# Learned estimates of DFT results (not simulated directly)

Crystal  Space group  Theory  Result
TiTl14ZnRh6Au  Cmcm  ML-r2SCAN, quasi-harmonic to first order  mean linear thermal expansion at 300 K by r2SCAN 18.5 10⁻⁶/K
Mn2ReO5  C2/c  ML-r2SCAN, quasi-harmonic to first order  mean linear thermal expansion at 300 K by r2SCAN 7.3 10⁻⁶/K
Cd2Si3O8  P4332  ML-r2SCAN, quasi-harmonic to first order  mean linear thermal expansion at 300 K by r2SCAN 4.5 10⁻⁶/K
B4TeO8  C2/c  ML-r2SCAN, quasi-harmonic to first order  mean linear thermal expansion at 300 K by r2SCAN 6.2 10⁻⁶/K
Rh2Zn11  P-3c1  ML-DFT-r2SCAN  mean linear thermal expansion at 300 K 16.7 ppm/K
ScSi  Cmcm  ML-DFT-r2SCAN  mean linear thermal expansion at 300 K 9.4 ppm/K
La4B4S3O9  Ama2  ML-r2SCAN, quasi-harmonic to first order  mean linear thermal expansion at 300 K by r2SCAN 8.3 10⁻⁶/K
BaMgMoO5  P-1  ML-r2SCAN, quasi-harmonic to first order  mean linear thermal expansion at 300 K by r2SCAN 13.4 10⁻⁶/K
La2Ti3Te9SeS  C2  ML-r2SCAN+rVV10  mean linear thermal expansion at 300 K 14.5 ppm/K
MnGa2S4  I-4  ML-DFT-r2SCAN  mean linear thermal expansion at 300 K 7.3 ppm/K
MgBi2SnAs4  I-4  ML-r2SCAN+rVV10, quasi-harmonic to first order  mean linear thermal expansion at 300 K by r2SCAN 5.2 10⁻⁶/K
SbCu2Ga  Fm-3m  ML-r2SCAN, quasi-harmonic to first order  mean linear thermal expansion at 300 K by r2SCAN 24.8 10⁻⁶/K
Cu2Mg6Zn3Si2  Ibam  ML-r2SCAN, quasi-harmonic to first order  mean linear thermal expansion at 300 K by r2SCAN 18.9 10⁻⁶/K
ReIrGeSi2  P213  ML-r2SCAN, quasi-harmonic to first order  mean linear thermal expansion at 300 K by r2SCAN 6.0 10⁻⁶/K
B2AsP  P-4m2  ML-r2SCAN, quasi-harmonic to first order  mean linear thermal expansion at 300 K by r2SCAN 3.6 10⁻⁶/K
NaH3  I4/mcm  ML-r2SCAN, quasi-harmonic to first order  mean linear thermal expansion at 300 K by r2SCAN 37.7 10⁻⁶/K
FeCoSi4MoIr3  P4/nmm  ML-r2SCAN, quasi-harmonic to first order  mean linear thermal expansion at 300 K by r2SCAN 7.7 10⁻⁶/K
MnPt4Al3  R-3m  ML-r2SCAN, quasi-harmonic to first order  mean linear thermal expansion at 300 K by r2SCAN 11.7 10⁻⁶/K
LaMn5  P6222  ML-r2SCAN, quasi-harmonic to first order  mean linear thermal expansion at 300 K by r2SCAN 16.1 10⁻⁶/K
La3Tl4Fe2Sn2Pd2  P3m1  ML-r2SCAN, quasi-harmonic to first order  mean linear thermal expansion at 300 K by r2SCAN 15.7 10⁻⁶/K
TiFeSnPd  P-3c1  ML-DFT-r2SCAN  mean linear thermal expansion at 300 K 13.0 ppm/K
Ba2Ni2Ag  P-3m1  ML-r2SCAN, quasi-harmonic to first order  mean linear thermal expansion at 300 K by r2SCAN 17.8 10⁻⁶/K
Cu11O5  P-1  ML-r2SCAN+U  mean linear thermal expansion at 300 K 6.8 ppm/K
Al2Si3NiRu3  P4  ML-r2SCAN, quasi-harmonic to first order  mean linear thermal expansion at 300 K by r2SCAN 7.9 10⁻⁶/K